Machine-learning estimates, not calculations

## hexagonal La2O3 in P-3m1, complex of a P dopant on an O site and a F dopant on an O site
ML-predicted hybrid DFT (HSE06) results
remark: shallow levels aren't counted
ε(2−/0) − Ev: 5 eV

## BN in F-43m, P on N's site next to interstitial Co
ML-hybrid DFT (HSE06) results
remark: shallow levels aren't counted
ε(−/0) − Ev: 5.04 eV

## GaN, complex of a F interstitial defect and a Hf dopant on a Ga site
estimated hybrid DFT (HSE06) results
remark: shallow levels aren't counted
ε(0/+) − Ev: 0.23 eV

## sapphire (Al2O3), complex of a P dopant on an Al site and a F dopant on an O site
ML-estimated hybrid DFT (HSE06) results
remark: shallow levels aren't counted
ε(3−/−) − Ev: 6.76 eV

## AlN, complex of a Li interstitial defect and a N vacancy
ML-hybrid DFT (HSE06) results
remark: shallow levels aren't counted
ε(−/0) − Ev: 4.67 eV

## ferroelectric orthorhombic HfO2, complex of a Fe dopant on a Hf site and an Al dopant on a Hf site
ML-hybrid DFT (HSE06) results
remark: shallow levels aren't counted
ε(3−/2−) − Ev: 3.53 eV

## cubic In2O3, complex of a Ca dopant on an In site and a Ba dopant on an In site
ML-estimated hybrid DFT (HSE06) results
remark: shallow levels aren't counted
ε(2−/−) − Ev: 1.49 eV

## rutile SnO2 in P42/mnm, complex of a Ta dopant on a Sn site and a S dopant on an O site
ML-estimated hybrid DFT (HSE06) results
remark: shallow levels aren't counted
ε(5+/7+) − Ev: 0.49 eV

## diamond cubic Si in Fd-3m, interstitial Co next to interstitial Fe
surrogate hybrid DFT (HSE06) results
remark: shallow levels aren't counted
ε(+/2+) − Ev: 0.27 eV

## GaAs, complex of a Mn dopant on a Ga site and a F dopant on an As site
ML-estimated hybrid DFT (HSE06) results
remark: shallow levels aren't counted
ε(0/+) − Ev: 0.96 eV

## ZnTe, complex of a Ta dopant on a Zn site and a F dopant on a Te site
surrogate hybrid DFT (HSE06) results
remark: shallow levels aren't counted
ε(0/2+) − Ev: 1.11 eV

## 2H-MoS2, complex of a Se dopant on a S site and a Cu dopant on a Mo site
surrogate hybrid DFT (HSE06) results
remark: shallow levels aren't counted
ε(3−/2−) − Ev: 1.38 eV

## InP, complex of a Ti dopant on an In site and a Cd dopant on an In site
ML-estimated hybrid DFT (HSE06) results
remark: shallow levels aren't counted
ε(−/0) − Ev: 1.33 eV

## 2H-WSe2, complex of a Zn dopant on a W site and a F dopant on a Se site
ML-estimated hybrid DFT (HSE06) results
remark: shallow levels aren't counted
ε(−/0) − Ev: 0.31 eV

## anatase TiO2 in I41/amd, F on O's site next to interstitial C
ML-hybrid DFT (HSE06) results
remark: shallow levels aren't counted
ε(3+/5+) − Ev: 2.72 eV

## monoclinic ZrO2 in P21/c, complex of a H interstitial defect and a Ba dopant on a Zr site
ML-predicted hybrid DFT (HSE06) results
remark: shallow levels aren't counted
ε(3−/−) − Ev: 4.29 eV

## zinc-blende SiGe in F-43m, N on Ge's site next to interstitial Fe, an ordered alloy
ML-predicted hybrid DFT (HSE06) results
remark: shallow levels aren't counted
ε(−/0) − Ev: 0.87 eV

## diamond (C), complex of substitutional Si and substitutional Ru
estimated hybrid DFT (HSE06) results
remark: shallow levels aren't counted
ε(+/2+) − Ev: 2.14 eV

## ZnO, complex of an O antisite on the Zn site and a Ca dopant on a Zn site
ML-hybrid DFT (HSE06) results
remark: shallow levels aren't counted
ε(0/+) − Ev: 1.25 eV

## 4H-SiC, complex of a F interstitial defect and a B dopant on a C site
ML-predicted hybrid DFT (HSE06) results
remark: shallow levels aren't counted
ε(0/+) − Ev: 0.87 eV

## wurtzite BeO in P63mc, S on O's site next to interstitial Cl
ML-estimated hybrid DFT (HSE06) results
remark: shallow levels aren't counted
ε(0/+) − Ev: 5.29 eV

## ZrSiO4 in I41/amd, Ba on Si's site next to Sb on Zr's site
ML-predicted hybrid DFT (HSE06) results
remark: shallow levels aren't counted
ε(2−/−) − Ev: 5.29 eV

## cubic Y2O3 in Ia-3, Mo on Y's site next to interstitial Cu
surrogate hybrid DFT (HSE06) results
remark: shallow levels aren't counted
ε(2−/−) − Ev: 5.17 eV

## GaSb, complex of a Be interstitial defect and a Sr dopant on a Ga site
ML-estimated hybrid DFT (HSE06) results
remark: shallow levels aren't counted
ε(−/+) − Ev: 0.68 eV